SrFeOsO6 (P-31c) | ML-r2SCAN+U shifted to the HSE06 gap | ordinary-ray index of refraction at a wavelength of 589 nm 2.83
La7Mg2ZnNO10 (I-4m2) | ML-r2SCAN (remark: probably metallic, and in good metals electrons carry most of the heat) | minimum lattice thermal conductivity κ_min 1.08 W/mK
Sc2O2(SeO4) (C2/c) | ML-r2SCAN+rVV10 | volume 11.3 Å^3/atom
Ag2CdSnTe3S (Cm) | ML-r2SCAN+rVV10 | elastic stiffness C13 40 GPa
Ta4CoP (P4/mcc) | ML-r2SCAN | largest phonon DOS gap 29 cm^-1
tungsten ditelluride (P6_3/mmc), W vacancy (VW) | ML-r2SCAN+rVV10 with HSE06 band edges (remark: further charges may be stable) | trap depth Ec − Et (1+/0) 0.92 eV
Sn(NH3)IBr (P-1) | ML-rev-vdW-DF2 | volume 20.9 Å^3/atom
YPt2Si(101) slab (Pnma) | ML-r2SCAN | directionally averaged tensile surface stress 0.82 N/m
CaCuIn5 (P4/mmm) | ML-r2SCAN | intensity reflection coefficient at 650 nm 77.3 %
La2Y2Bi (P6/mmm) | ML-r2SCAN+rVV10 | smallest principal Drude plasma energy ħω_p 2.43 eV
Pa2IrAgN (P4/mmm) | ML-r2SCAN | intensity reflection coefficient at 450 nm 44.2 %
ScRuIn5 (P4/mmm) | ML-r2SCAN | elastic stiffness C12 40 GPa